{"formula": "LiTaGeO5", "sg": "P21/c", "xc": "ML-r²SCAN", "average LTC at 300 K excluding isotope scattering, from r2SCAN Boltzmann transport calculations [W m⁻¹ K⁻¹]": 5.9}
{"formula": "NaBe2SiSn4P7", "sg": "I-4", "xc": "ML-r²SCAN+rVV10", "average LTC at 300 K excluding isotope scattering, from r2SCAN Boltzmann transport calculations [W m⁻¹ K⁻¹]": 5.8}
{"formula": "LiCaCrF6", "sg": "P-31c, no. 163", "case": "at 300 K", "xc": "ML-r²SCAN+U", "κL (isotopically pure) [W m⁻¹ K⁻¹]": 4.1}
{"formula": "In2SiO5", "sg": "Pbcm, no. 57", "case": "at 300 K", "xc": "ML-r²SCAN", "κL (isotopically pure) [W m⁻¹ K⁻¹]": 6.9}
{"formula": "HfNBr", "sg": "P3", "case": "at 300 K", "xc": "ML-r²SCAN+rVV10", "κL (isotopically pure) [W m⁻¹ K⁻¹]": 9.9}
{"formula": "InGeS3", "sg": "C2/m", "case": "at 300 K", "xc": "ML-r²SCAN+rVV10", "κL (isotopically pure) [W m⁻¹ K⁻¹]": 2.63}
{"formula": "BaLaInSe4", "sg": "P21, no. 4", "case": "temperature: 300", "xc": "ML-r²SCAN+rVV10", "average LTC at 300 K excluding isotope scattering, from r2SCAN Boltzmann transport calculations [W m⁻¹ K⁻¹]": 0.74}
{"formula": "GdEuO3", "sg": "Pnma, no. 62", "case": "at 300 K", "xc": "ML-r²SCAN+U", "κL (isotopically pure) [W m⁻¹ K⁻¹]": 2.59}
{"formula": "VCrGeO6", "sg": "P42nm, no. 102", "case": "at 300 K", "xc": "ML-r²SCAN+U", "κL (isotopically pure) [W m⁻¹ K⁻¹]": 12.2}
{"formula": "Rb2TiCdCl6", "sg": "P21/c", "case": "at 300 K", "xc": "ML-r²SCAN+rVV10", "κL (isotopically pure) [W m⁻¹ K⁻¹]": 0.60}
{"formula": "Na4Hg3Os2O10", "sg": "C2/c, no. 15", "xc": "ML-r²SCAN", "average LTC at 300 K excluding isotope scattering, from r2SCAN Boltzmann transport calculations [W m⁻¹ K⁻¹]": 1.74}
{"formula": "Ba2LaAgF8", "sg": "I4/mmm, no. 139", "xc": "ML-r²SCAN", "average LTC at 300 K excluding isotope scattering, from r2SCAN Boltzmann transport calculations [W m⁻¹ K⁻¹]": 1.94}